Estimated by a model fitted to DFT

* ZrSiO₄ (space group No. 141), Re-on-Zr substitution adjacent to a Hf-on-Zr substitution: surrogate HSE complex binding energy (neutral pair from neutral constituents, isolated defects minus complex) 0.06 eV
* cubic GaSb, Sb interstitial adjacent to a F-on-Sb substitution: surrogate HSE complex binding energy (neutral pair from neutral constituents, isolated defects minus complex) 1.54 eV
* TaN (space group P-6m2), Br migration by the vacancy mechanism, WC-type, on Ta's site, paired with a vacancy of Ta: ML-r²SCAN migration barrier 3.45 eV
* corundum (Al₂O₃), Al interstitial adjacent to a Zn-on-Al substitution: surrogate HSE complex binding energy (Zn_Al⁻ + Alᵢ⁻ -> (Zn_Al–Alᵢ)²⁻, isolated defects minus complex) 0.47 eV
* C (space group No. 227), Si on a lattice site adjacent to B on a lattice site: surrogate HSE complex binding energy (neutral pair from neutral constituents, isolated defects minus complex) 0.29 eV
* monoclinic HfO₂, Si-on-Hf substitution adjacent to a B-on-Hf substitution: ML-HSE (remark: shallow levels aren't counted) trap level Et − Ev (3-/4-) 5.56 eV
* Si-I, Be on a lattice site adjacent to B on a lattice site: surrogate HSE (remark: shallow levels aren't counted) trap level Et − Ev (-/2-) 0.37 eV
* InGaZnO4 (space group P2/m), Be on Ga's site next to a vacancy of Zn, an ordered alloy: ML-estimated HSE (remark: shallow levels aren't counted) trap level Et − Ev (2-/3-) 1.81 eV
* HfZrO₄ (space group No. 7), Li-on-Hf substitution adjacent to a Ga-on-Hf substitution, ordered alloy: ML-predicted HSE complex binding energy (Ga_Hf⁻ + Li_Hf⁰ -> (Ga_Hf–Li_Hf)⁻, isolated defects minus complex) 0.89 eV
* bulk 2H-WSe₂, interstitial Cu diffusion, q=+1: surrogate HSE migration barrier 0.57 eV
* rhombohedral LaAlO₃, interstitial Au diffusion, q=-1: surrogate r²SCAN migration barrier 1.13 eV
* cubic Sc₂O₃ (space group No. 206), Ni at an interstitial site adjacent to a Sc monovacancy: surrogate HSE complex binding energy (V_Sc⁰ + Niᵢ²⁺ -> (V_Sc–Niᵢ)²⁺, isolated defects minus complex) 2.12 eV
* sphalerite ZnSe, W-on-Zn substitution adjacent to an Al-on-Zn substitution: surrogate HSE complex binding energy (neutral pair from neutral constituents, isolated defects minus complex) 0.57 eV
* baddeleyite (ZrO₂), In-on-Zr substitution adjacent to a Ba-on-Zr substitution: ML-estimated HSE complex binding energy (neutral pair from neutral constituents, isolated defects minus complex) 1.06 eV
* ordered zinc-blende InGaAs₂, interstitial Li diffusion, q=+1: surrogate HSE migration barrier 0.52 eV
* zinc-blende GaAs (space group No. 216), Cr at an interstitial site adjacent to an As antisite on the Ga site: surrogate HSE (remark: shallow levels aren't counted) trap level Et − Ev (+/0) 0.92 eV
* 3C-GaP, Ga monovacancy adjacent to a C-on-P substitution: ML-HSE (remark: shallow levels aren't counted) trap level Et − Ev (0/-) 0.84 eV
* wurtzite ZnO, interstitial Fe diffusion, q=0: estimated r²SCAN migration barrier 0.72 eV
* rutile SnO2 (space group P42/mnm), Mg on Sn's site next to Zr on Sn's site: ML-HSE (remark: shallow levels aren't counted) trap level Et − Ev (-/2-) 1.42 eV
* bulk 2H-WS₂, interstitial vanadium diffusion, q=+2: estimated r²SCAN migration barrier 1.3 eV
* α-quartz SiO₂ (space group No. 154), Zn-on-Si substitution adjacent to a C-on-O substitution: ML-HSE complex binding energy (neutral pair from neutral constituents, isolated defects minus complex) 5.28 eV
* alpha-Ge, K on a lattice site adjacent to In on a lattice site: ML-predicted HSE complex binding energy (In_Ge⁻ + K_Ge⁰ -> (In_Ge–K_Ge)⁻, isolated defects minus complex) 0.7 eV
* periclase (MgO), Na at an interstitial site adjacent to Fe at an interstitial site: ML-estimated HSE (remark: shallow levels aren't counted) trap depth Ec − Et (4+/3+) 5.58 eV
* beta-Ga₂O₃, Ni-on-Ga substitution adjacent to a Cu-on-Ga substitution: ML-predicted HSE (remark: shallow levels aren't counted) trap depth Ec − Et (2-/3-) 0.86 eV